Every entry in this file is a machine-learned estimate of what the listed functional would return, not a calculated or measured result. Some random noise has been added.

The surrogate HSE prediction for the binding energy (separated minus paired, all defects neutral) of the first-neighbour pair formed by Ru at a site normally held by Te and W occupying one Te site in monolayer MoTe2 is 1.6 eV.
Estimated E_bind for neutral pair from neutral constituents (positive if bound) for the Li(B)-N(i) complex in c-BN (surrogate HSE): 2.08 eV.
What does surrogate HSE give for the binding energy (neutral pair from neutral constituents, isolated defects minus complex) of a pair made of a Sc interstitial defect and a vanadium interstitial defect in diamond cubic Si? about 1.23 eV.
Question: For NiAl(110) in contact with N-terminated TaN(10-12) (tungsten carbide type) across an interface containing F at 0.33 monolayer coverage (remark: this method has passed no lab check, and failed one on pairs that react), what is the relaxed interfacial work of separation in surrogate r²SCAN+rVV10? Answer: 0.7 J/m².
